Predictions of a model fitted to DFT for known or invented materials (not simulated directly):

Compound; Symmetry; Case; Method; Remark; Charge-state transition level (0/1−) referenced to the VBM [eV]
monoclinic Zn3SeS2; Cc; point defect Cl_{S}; ML-DFT-HSE06; further charges may be stable; 2.99